# Predictions of a model fitted to DFT for possibly hypothetical materials (not calculations)

[ML-r²SCAN+rVV10] Pm-3m ScAl3 (110) on an I4/mmm Ca4As2O (001) substrate (remark: this method failed a lab check): work of separation = 1.16 J/m2
[an ML model of a learned potential] amorphous Pt63Y37 oxide: mass density ρm = 5.07 g/cm3